* BaYSn2 (P4/mmm, No. 123): ML-LDA shear modulus of elasticity 22.8 GPa
* ZrGe3AsS4F13 (I-4m2, No. 119): ML-r²SCAN optical dielectric constant 2.75